Machine-learning estimates, not calculations

crystal & case & method & pair binding energy (Li_Hf(+1) + Y_Hf(0) → Li_Hf–Y_Hf(+1)) [eV] \\
\hline
monoclinic HfO2 & Li on Hf's site next to Y on Hf's site & ML-HSE06 & 0.97 \\